Surrogate-model predictions

Compound & Method & Remark & Work of separation [J/m²] \\
\hline
tetragonal Cu$_2$CdSnS$_4$(001) on cubic Ge(100) & surrogate r²SCAN+rVV10 & - & 0.74 \\
TiN(001) on MgWO4(010) (wolframite structure) & surrogate r²SCAN+rVV10 & this method failed a lab check: a work of adhesion's change between two substrates & 0.75 \\
Zr(0001) deposited on WSi-terminated W$_5$Si$_3$(110) & surrogate r²SCAN+rVV10 & this method has passed no lab check, and failed one on pairs that react & 4.33 \\
hexagonal Ti(10$\bar{1}$1) on β-Ba$_2$TiO$_4$(010) & surrogate r²SCAN+rVV10 & this method failed a lab check: work of separation & 1.08 \\
cubic Mo$_3$Ge(100) on orthorhombic Rb$_2$Se$_3$(010) & surrogate r²SCAN+rVV10 & this method failed a lab check: work of separation & 1.73 \\
P63/mmc Os(10-10) on Pm-3m Mg3NF3(100) & surrogate r²SCAN+rVV10 & this method failed a lab check: work of separation & 2.03 \\
cubic LuPd(110) on face-centered cubic Ag(111) & surrogate r²SCAN+rVV10 & - & 2.3 \\
antiperovskite Ti$_3$AlC(111) on cubic CoAl(111) & surrogate r²SCAN+rVV10 & - & 4.79 \\
tetragonal AgYTe$_2$(100) on orthorhombic InBr(010) & surrogate r²SCAN+rVV10 & - & 0.26 \\
Fm-3m Pb(100) on F-43m GaSb(110) & surrogate r²SCAN+rVV10 & this method failed a lab check: work of separation & 0.59 \\
bcc Mo(110) on trigonal Ge$_2$Sb$_2$Te$_5$(0001) & surrogate r²SCAN+rVV10 & this method failed a lab check: work of separation & 2.17 \\
hexagonal Re(0001) on trigonal HfSe$_2$(0001) & surrogate r²SCAN+rVV10 & this method failed a lab check: work of separation & 1.08 \\
hexagonal Ba$_4$Ta$_2$O$_9$(10$\bar{1}$2) on cubic CaTe(100) & surrogate r²SCAN+rVV10 & - & 0.69 \\
Pm-3m RuAl(110) on I4/mcm SrS2(112) & surrogate r²SCAN+rVV10 & this method failed a lab check: work of separation & 2.15 \\
hexagonal MoN(10$\bar{1}$1) on hexagonal VB$_2$(10$\bar{1}$1) & surrogate r²SCAN+rVV10 & - & 2.92 \\
WC-type MoP(10$\bar{1}$0) on trigonal CaCd$_2$Sb$_2$(01$\bar{1}$1) & surrogate r²SCAN+rVV10 & this method failed a lab check: work of separation & 1.02 \\
orthorhombic Y$_3$Ge$_5$(010) on cubic CaS(100) & surrogate r²SCAN+rVV10 & this method failed a lab check: work of separation & 0.58 \\
hexagonal Zr$_5$Al$_3$C(10$\bar{1}$0) on orthorhombic TlI(010) & surrogate r²SCAN+rVV10 & this method failed a lab check: work of separation & 0.74 \\
orthorhombic Y$_3$TaO$_7$(100) on tetragonal CuAlS$_2$(110) & surrogate r²SCAN+rVV10 & - & 1.07 \\
C49 ZrSi$_2$(001) on hexagonal Tc(10$\bar{1}$0) & surrogate r²SCAN+rVV10 & - & 3.89 \\
cubic LaSb(100) on cubic In$_2$O$_3$(100) & surrogate r²SCAN+rVV10 & this method failed a lab check: work of separation & 2.08 \\
hexagonal Be(10$\bar{1}$0) on hexagonal MnAs(10$\bar{1}$0) & surrogate r²SCAN+rVV10 & - & 1.91 \\
P-31m Ta2N(0001) on P42/nmc ZrO2(100) & surrogate r²SCAN+rVV10 & this method failed a lab check: work of separation & 2.65 \\
cubic NbO(100) on hexagonal Zr(10$\bar{1}$0) & surrogate r²SCAN+rVV10 & - & 3.4 \\
Cmcm La3TaO7(001) on Pm-3m KHgF3(110) & surrogate r²SCAN+rVV10 & - & 1.28 \\
orthorhombic V$_3$B$_4$(001) on hexagonal YB$_2$(11$\bar{2}$0) & surrogate r²SCAN+rVV10 & - & 3.84 \\
rock-salt MgO(100) on orthorhombic Ba$_3$P$_4$(010) & surrogate r²SCAN+rVV10 & - & 0.43 \\
Im-3m Na(100) on Pm-3m ThRh3(111) & surrogate r²SCAN+rVV10 & - & 1.33 \\
P-3m1 Ta2C(0001) on F-43m BeTe(111)B & surrogate r²SCAN+rVV10 & this method failed a lab check: work of separation & 2.05 \\
hexagonal Hf(10$\bar{1}$1) on cubic MgSe(100) & surrogate r²SCAN+rVV10 & this method failed a lab check: work of separation & 1.62 \\
cubic YPd$_3$(111) on tetragonal Sn(100) & surrogate r²SCAN+rVV10 & - & 2.28 \\
D022 NbGa$_3$(101) on L12 CuAu$_3$(111) & surrogate r²SCAN+rVV10 & - & 2.67 \\